monolayer PtS2 on NiSi2(111)
functional: ML-r²SCAN+rVV10 with HSE06 band edges
remark: this method failed a lab check
n-SBH: 0.93 eV

SrNaSeF (space group #129)
functional: ML-DFT-r2SCAN
remark: without LO-TO splitting
highest Γ-point phonon frequency: 285 cm⁻¹

triclinic Nb$_{2}$Se$_{9}$(001)/tetragonal SrTiO$_{3}$(100)
functional: ML-r²SCAN+rVV10 with HSE06 band edges
barrier height for holes going from Nb$_{2}$Se$_{9}$ to SrTiO$_{3}$: 1.39 eV

ZnRh$_{2}$TaCN$_{3}$ (space group #8)
functional: ML-DFT-HSE06
predicted electronic band gap: 0.08 eV